# Machine-learning estimates (not first-principles results)

Compound  Symmetry  Method  Result
YMg₂Ge  P4/mmm, No. 123  ML-DFT-r2SCAN  resistivity at 300 K 14 μΩ cm
KMnO₂  Cmcm, No. 63  ML-DFT-r2SCAN  predicted band gap 2.1 eV